Calculated results with some random noise added

Within approximate HSE, a substitutional In impurity adjacent to a substitutional Ge impurity in c-Si (remark: Ge_Si–In_Si(0) may not be converged) is found to have a transition level above valence band (0/-1) of 0.27 eV. Within approximate HSE, a Ti-for-Si substitution adjacent to a Ge-for-Si substitution in 4H-SiC is found to have a transition level above valence band (0/-1) of 3.35 eV. A Hf-for-Ga substitution adjacent to a Ge-for-Ga substitution in beta-Ga2O3 (C2/m) was studied in approximate HSE (remark: at or just beyond a band edge in HSE06), where its transition level above valence band (+2/0) equals 4.16 eV. Within approximate HSE, As on C's site next to P on C's site in C (Fd-3m) (remark: As_C–P_C(-1) has rearranged away from the named sites; the host may rearrange around As_C–P_C(-1); As_C–P_C(-2) has rearranged away from the named sites; the host may rearrange around As_C–P_C(-2)) is found to have a transition level above valence band (-1/-2) of 5.09 eV.